* In5CN4 in P4mm, No. 99: ML-DFT (PBEsol) electron-phonon resistivity at 300 K 25.6 micro-ohm cm